Estimates only: a machine-learned model predicted what each named method would give, and no value below is a calculation or measurement. Some random noise has been added.

Property: binding energy (separated minus paired, all defects neutral); system: the nearest-neighbour configuration of an extra H atom on the monolayer and an added F atom on top of the layer in monolayer MoTe2; ML-estimated HSE06 value: 2.60 eV.
Entry for the H_Sb substitutional defect and a single Re atom replacing Ga in adjacent positions in the zinc-blende GaSb lattice: ML-estimated HSE06 neutral-state binding energy = about 1.9 eV.
As for a single Mn atom replacing La in the first coordination shell of substitutional Nb on the La site in hexagonal La2O3, the neutral-pair binding energy (positive when the pair is more stable than its separate neutral parts) with ML-estimated HSE06 comes out at about 0.52 eV.
The entry for the Cu adatom adjacent to one C atom adsorbed on the sheet in monolayer MoS2 records the ML-estimated HSE06 association energy (energy released on pairing, with all species neutral) as about 2.3 eV.
Entry for ZnO (P63mc) with one Cr atom in an interstitial position sitting right next to Sb occupying one Zn site: ML-estimated HSE06 complex binding energy (sum of the two neutral formation energies minus that of the neutral pair) = 2.0 eV.
For the first-neighbour pair formed by substitutional Mo on the Ga site and the Au_Ga substitutional defect in GaAs (F-43m), the pair dissociation energy (energy needed to split the neutral pair into isolated neutral defects) expected from ML-estimated HSE06 is about 0.50 eV.
If you need the defect binding energy (pair and separate parts all uncharged, positive means bound) for HfSiO4 (I41/amd) containing a single Ta atom replacing Hf and an extra Pd atom between lattice sites as nearest neighbours, ML-estimated HSE06 gives about 0.87 eV.
For the P-on-N substitution as a nearest neighbour of the Cl-on-N substitution in AlN, we find the ML-estimated HSE06 binding energy (drop in energy from two distant neutral defects to one neutral pair) to be 0.86 eV.
With ML-estimated HSE06, the neutral-pair binding energy (positive when the pair is more stable than its separate neutral parts) for the Bi_Sb substitutional defect paired with an extra Mo atom between lattice sites at nearest-neighbour distance in zinc-blende GaSb is about 0.3 eV.
The entry for Bi on the As sublattice immediately neighbouring interstitial W in GaAs records the ML-estimated HSE06 binding energy (separated minus paired, all defects neutral) as 0.3 eV.
Estimated association energy (energy released on pairing, with all species neutral) for interstitial F with the Sr_Ga substitutional defect as its nearest neighbour in GaP (F-43m) (ML-estimated HSE06): 1.5 eV.
The ML-estimated HSE06 value of the binding energy (neutral pair relative to its separate neutral parts, positive if bound) for a pair of adjacent defects in AlAs comprising one Fe atom in place of a host Al atom and a single Ag interstitial is 0.6 eV.
When a defect pair in Hf0.5Zr0.5O2 in hafnia's polar orthorhombic form, with Hf and Zr in alternate (001) planes with the H_O substitutional defect next to Sc on the Hf sublattice is treated with ML-estimated HSE06, the neutral binding energy (referenced to the two isolated neutral defects, positive if pairing is favoured) is 0.8 eV.
For the 1NN complex of Ta at an interstitial site with a single Sc interstitial in AlN, we find the ML-estimated HSE06 pair binding strength (energy by which the neutral pair lies below its separate neutral constituents) to be 1.24 eV.
